Surrogate-model predictions

Compound	Method	Remark	Work of separation [J m⁻²]
Rh (100) (Fm-3m) with a Tl (10-10) (P6₃/mmc) overlayer	ML-r2SCAN+rVV10	-	2.87
Pm-3m ScPt3(100) on R-3m MoB2(10-14)	ML-r2SCAN+rVV10	-	3.63
RbBr (110) (Fm-3m) with a HfS₃ (001) (P2₁/m) overlayer	ML-r2SCAN+rVV10	-	0.26
Pt₃Ge₂ (001) (Pnma) with a LaGa₂ (0001) (P6/mmm) overlayer	ML-r2SCAN+rVV10	-	2.77
SrPd₅ (10-10) (P6/mmm) with an YSi₂ (11-20) (P6/mmm) overlayer	ML-r2SCAN+rVV10	-	3.81
Mo₂B (101) (I4/mcm) with a ZrGe₂ (001) (Cmcm) overlayer	ML-r2SCAN+rVV10	-	3.45
VN (100) (Fm-3m) with a VIr₃ (111) (Pm-3m) overlayer	ML-r2SCAN+rVV10	-	2.65
CaZn₂As₂ (0001) (P-3m1) with a Nb₅Te₄ (100) (I4/m) overlayer	ML-r2SCAN+rVV10	this method failed a lab check: work of separation	0.29